Output of a DFT surrogate for possibly hypothetical materials

compound; space group; case; functional; remark; result
Ca2PdAu3Zn4; P-4m2, No. 115; -; ML-DFT-r2SCAN; -; shear modulus μ 16.2 GPa
LiLuF4; P31; -; ML-DFT-r2SCAN; -; predicted electronic band gap 7.67 eV
SrSi3O7 (100) surface; P2_1/m, No. 11; -; ML-DFT-r2SCAN; -; surface energy 0.83 J/m²
Ba2SeO5; Pnma, No. 62; Va_Ba migration, ion charge: 2, path: the easiest; ML-HSE06 on a learned potential's paths; -; migration barrier Em 1.08 eV
Cs2AgF3; C2/c, No. 15; -; ML-DFT-r2SCAN; -; electron effective mass 0.61 m0
Ta2O3; C2/m; (110) surface; ML-r²SCAN+U; -; surface energy 1.33 J/m²
InGa2AlS4; P3m1, No. 156; Va_S center, Δμ at the growth limit of lowest defect ΔHf; ML-r²SCAN with HSE06 band edges; further charges may be stable; formation energy ΔEf with the Fermi level at the center of the bandgap 1.31 eV
fcc Al(100) on orthorhombic BeSiN2(100); -; -; ML-r²SCAN+rVV10; this method failed a lab check; interfacial work of separation 2.18 J/m²
Ba2SeS; P-4m2; -; ML-DFT-r2SCAN; -; low-frequency dielectric constant 11.6
BaCu11Ni2PO12; R3, No. 146; -; ML-r²SCAN+U; -; incompressibility 116 GPa
Ta2Se–PdSe2 monolayer interface; -; -; ML-r²SCAN+rVV10 with HSE06 band edges; this method failed a lab check; Ec − EF at the interface 0.60 eV
Ba2Pt3AgSi4 (113) surface; P-4m2, No. 115; -; ML-DFT-r2SCAN; -; Ead of N using r²SCAN -0.84 eV
FeAlV2O8; P-31c, No. 163; -; ML-r²SCAN+U; -; electron effective mass 10.7 m0
AgSbO3/NaSbO3 on SrHf0.25Ti0.75O3(001); -; -; an ML model of a dielectric-dependent hybrid with spin–orbit coupling; this method failed a lab check; valence-band offset (AgSbO3 minus NaSbO3) 1.29 eV
Dy8Mg5Hg3Te6S14; R-3m, No. 166; -; ML-DFT-r2SCAN; -; clamped-ion permittivity ε∞ computed with the r2SCAN functional 6.41
KBaLi3Br2Cl4; Amm2, No. 38; -; ML-DFT-HSE06; -; predicted electronic band gap 6.10 eV